{"compound": "K3YSi2O7", "space_group": "P63/mcm", "system": "(10-10) surface", "method": "ML-DFT-r2SCAN", "ionization energy [eV]": 4.13}
{"compound": "monoclinic PdMgO3(001) surface", "space_group": "P21/c", "method": "ML-r2SCAN+rVV10", "ionization energy [eV]": 6.07}
{"compound": "RbK2Li3P2", "space_group": "R-3m", "system": "(0001) surface", "method": "ML-r2SCAN+rVV10", "ionization energy [eV]": 1.60}
{"compound": "cubic Cr4AlCuS8(110) surface", "space_group": "F-43m", "method": "ML-DFT-r2SCAN", "ionization energy [eV]": 5.57}